Properties predicted by machine learning for real and hypothetical materials:

Mg2NbNi3Sb3 (space group Cc) by ML-r²SCAN shifted to the HSE06 gap → zero-frequency electronic refractive index 4.5
C6H18ClN3O7Te (space group P31c) by ML-r²SCAN+rVV10 shifted to the HSE06 gap → zero-frequency electronic refractive index 1.7
K4Fe2Br3ClF4 (space group P-1) by ML-r²SCAN+U shifted to the HSE06 gap → zero-frequency electronic refractive index 1.6
YCuBO6 (space group P312) by ML-r²SCAN+U shifted to the HSE06 gap → zero-frequency electronic refractive index 2.5
Cd3Au6Cl8F16 (space group P21/c) by ML-r²SCAN+U shifted to the HSE06 gap → zero-frequency electronic refractive index 1.8
BaRa7Si8Cl6F42 (space group R-3m) by ML-r²SCAN shifted to the HSE06 gap → zero-frequency electronic refractive index 1.51
RbTlFe2Cl8 (space group P-1) by ML-r²SCAN+U+rVV10 shifted to the HSE06 gap → zero-frequency electronic refractive index 1.8
Ba7Fe7F34 (space group P-1) by ML-r²SCAN+U shifted to the HSE06 gap → zero-frequency electronic refractive index 1.58
K(BF4)Xe2 (space group I-4) by ML-r²SCAN+rVV10 shifted to the HSE06 gap → zero-frequency electronic refractive index 1.56
CsAuGaTe3 (space group C2/m) by ML-r²SCAN+rVV10 shifted to the HSE06 gap → zero-frequency electronic refractive index 2.9
K7Cu3S8 (space group P-1) by ML-r²SCAN shifted to the HSE06 gap → zero-frequency electronic refractive index 2.2
SrCrS2F (space group P4/nmm) by ML-r²SCAN+rVV10 shifted to the HSE06 gap → zero-frequency electronic refractive index 2.7
Ba3Mo8P6W3O42 (space group P-1) by ML-r²SCAN+U shifted to the HSE06 gap → zero-frequency electronic refractive index 2.1
Ag2Hg7P8Br6 (space group C2/m) by ML-r²SCAN+rVV10 shifted to the HSE06 gap → zero-frequency electronic refractive index 2.8
Ag2InAlO4 (space group P-3m1) by ML-r²SCAN+U shifted to the HSE06 gap → zero-frequency electronic refractive index 2.2
ErCrTeO6 (space group P-31c) by ML-r²SCAN+U shifted to the HSE06 gap → zero-frequency electronic refractive index 1.9
LuHPo (space group P-6m2) by ML-r²SCAN shifted to the HSE06 gap → zero-frequency electronic refractive index 3.2
Ba4Sb2O (space group P21/m) by ML-r²SCAN+rVV10 shifted to the HSE06 gap → zero-frequency electronic refractive index 2.8
SmScF6 (space group Amm2) by ML-r²SCAN shifted to the HSE06 gap → zero-frequency electronic refractive index 1.54
CsCdIrCl6 (space group P312) by ML-r²SCAN+rVV10 shifted to the HSE06 gap → zero-frequency electronic refractive index 1.8
GaTeSe (space group Pnn2) by ML-r²SCAN+rVV10 shifted to the HSE06 gap → zero-frequency electronic refractive index 3.1
CaSn(NO4)2 (space group C2/c) by ML-r²SCAN shifted to the HSE06 gap → zero-frequency electronic refractive index 1.7
C4H7Cl7O4 (space group P-1) by ML-r²SCAN+rVV10 shifted to the HSE06 gap → zero-frequency electronic refractive index 1.6
Ac3MnGaS7 (space group P63) by ML-r²SCAN shifted to the HSE06 gap → zero-frequency electronic refractive index 2.4